Estimates, from a fitted model

Columns: ML-estimated bulk modulus B [GPa]; ML-estimated coefficient of linear thermal expansion [10⁻⁶ K⁻¹]; ML-estimated formation energy [eV/atom]; ML-estimated Young's modulus [GPa]; ML-estimated modulus of rigidity [GPa]
Mn2Fe2Se7 = 52, 13.9, -0.49, 79, 31.5
BaYbSi4N7 = 177, 5.2, -1.52, 280, 111
ErBPbO5 = 146, 7.3, -2.49, 160, 61
HfRu3 = 237, 9.0, -0.34, 280, 107
Sr5Hg3P2Cl4O11 = 66, 14.7, -2.43, 66, 25.5
Ni4Mo6PbS2O24 = 65, 10.7, -1.70, 79, 30.9
Sm3AlF = 65, 13.8, -1.34, 90, 36.3
WPd2 (Immm, no. 71) = 248, 8.4, -0.06, 290, 109